Predictions of a model fitted to DFT for materials that may not exist (not calculations):

Calculations on CaCd4S5 [C2/m] (at 300 K) with ML-r2SCAN yield an isotopically pure lattice thermal conductivity of 2.3 W/(m K).

With ML-r2SCAN, we obtain for monoclinic CuSbBO₅ [No. 15] a hole mass of 7 m_e.

Calculations on rhombohedral (H₃O)NO₃ [No. 146] with ML-r²SCAN+rVV10 yield a bulk modulus of 16 GPa.

With ML-r²SCAN with HSE06 band edges, we obtain for the point defect Vac_Ta in triclinic Ta₈NbV₃O₃₂ [No. 2] (remark: further charges may be stable) a transition level above valence band (+1/0) of 0.7 eV.

With ML-r²SCAN+rVV10, we obtain for the (102) tetragonal AuNiNb₂O₆ surface [No. 123] a surface energy of 0.8 J/m².

Calculations on Se in Co at 900 K with ML-r2SCAN yield a free energy of segregation to grain boundaries of -0.8 eV.

With ML-r2SCAN, we obtain for a-SiO₂/(Mg,Sc)Ox/a-HfO₂ (Mg:Sc = 75:25 in the interlayer) (remark: a learned potential made the glass; this method failed a lab check; the HfO2 is largely crystalline) a threshold shift of -0.31 V.

Calculations on orthorhombic MgZn₂O₅ [No. 59] with ML-HSE06 yield an electronic permittivity of 3.1.